Machine-learning estimates, not calculations

Calculations on a pair made of substitutional Lu and substitutional C in diamond-cubic Ge with ML-estimated HSE yield a pairing energy for neutral defects (isolated defects minus complex) of 0.86 eV.

Calculations on a pair made of the Al vacancy and a substitutional P impurity at the N site in wurtzite AlN with surrogate HSE (remark: shallow levels aren't counted) yield a trap level E$_{t}$ − E$_{v}$ (2+/+) of 1.64 eV.

Calculations on a pair made of the Cu interstitial and a substitutional Nb impurity at the In site in CuAu-I ordered GaInAs$_{2}$ (P$\bar{4}$m2) (ordered arrangement of the alloy atoms) with ML-estimated HSE yield a pairing energy for (Nb$_\text{In}$-Cu$_\text{i}$)$^{+}$ formed from Nb$_\text{In}^{0}$ + Cu$_\text{i}^{+}$ (isolated defects minus complex) of 0.29 eV.

Calculations on a pair made of substitutional S and substitutional Cl in Si-I with ML-predicted HSE yield a pairing energy for (Cl$_\text{Si}$-S$_\text{Si}$)$^{2+}$ formed from Cl$_\text{Si}^{+}$ + S$_\text{Si}^{+}$ (isolated defects minus complex) of 2.41 eV.

With surrogate HSE, we obtain for a pair made of the F interstitial and a substitutional Zr impurity at the Hf site in ferroelectric orthorhombic HfO$_{2}$ a pairing energy for E$_{F}$ at the CBM (isolated defects minus complex) of -0.35 eV.

With ML-HSE, we obtain for N on Ga's site next to Ta on Ga's site in wurtzite GaN (P63mc) (remark: shallow levels aren't counted) a trap level E$_{t}$ − E$_{v}$ (0/-) of 3.09 eV.

With estimated HSE, we obtain for a pair made of a substitutional Zr impurity at the Sn site and a substitutional Ge impurity at the Sn site in cassiterite (SnO$_{2}$) a pairing energy for E$_{F}$ at midgap (isolated defects minus complex) of 0.06 eV.

With surrogate HSE, we obtain for a pair made of a substitutional W impurity at the Hf site and a substitutional Ta impurity at the Si site in HfSiO$_{4}$ (I4$_{1}$/amd) (remark: shallow levels aren't counted) a trap level E$_{t}$ − E$_{v}$ (2+/+) of 3.14 eV.

With ML-estimated HSE, we obtain for a pair made of a C interstitial and a substitutional Te impurity at the C site in 4H-SiC (P6$_{3}$mc) (remark: shallow levels aren't counted) a trap level E$_{t}$ − E$_{v}$ (2+/0) of 1.29 eV.

With ML-HSE, we obtain for a pair made of a substitutional Li impurity at the In site and a substitutional Ca impurity at the In site in c-In$_{2}$O$_{3}$ (remark: shallow levels aren't counted) a trap level E$_{t}$ − E$_{v}$ (2-/3-) of 2.02 eV.

Calculations on a pair made of the Ga vacancy and a substitutional Ca impurity at the Ga site in monoclinic Ga$_{2}$O$_{3}$ with ML-predicted HSE yield a pairing energy for Fermi level at the host's own trapped hole's level (isolated defects minus complex) of 1.59 eV.

Calculations on a pair made of a substitutional N impurity at the O site and a substitutional Ga impurity at the Y site in cubic Y$_{2}$O$_{3}$ (Ia$\bar{3}$) with ML-estimated HSE yield a pairing energy for (Ga$_\text{Y}$-N$_\text{O}$)$^{3-}$ formed from Ga$_\text{Y}^{2-}$ + N$_\text{O}^{-}$ (isolated defects minus complex) of -0.17 eV.

Calculations on Be on C's site next to Ga on C's site in C (Fd-3m) with ML-predicted HSE (remark: shallow levels aren't counted) yield a trap level E$_{t}$ − E$_{v}$ (-/2-) of 4.91 eV.

With ML-estimated HSE, we obtain for a pair made of a substitutional S impurity at the O site and a substitutional In impurity at the Si site in sinoite (Si$_{2}$N$_{2}$O) a pairing energy for (In$_\text{Si}$-S$_\text{O}$)$^{3+}$ formed from In$_\text{Si}^{+}$ + S$_\text{O}^{2+}$ (isolated defects minus complex) of 3.22 eV.

With estimated r²SCAN, we obtain for Cr migration by the interstitial mechanism in TiO2 (P42/mnm) (rutile, charge +6) a migration barrier of 0.89 eV.

With ML-estimated HSE, we obtain for a pair made of a substitutional La impurity at the Ga site and a substitutional Be impurity at the Ga site in ZnGaInO$_{4}$ (P2/m) (ordered arrangement of the alloy atoms) a pairing energy for (Be$_\text{Ga}$-La$_\text{Ga}$)$^{2+}$ formed from Be$_\text{Ga}^{+}$ + La$_\text{Ga}^{+}$ (isolated defects minus complex) of 0.89 eV.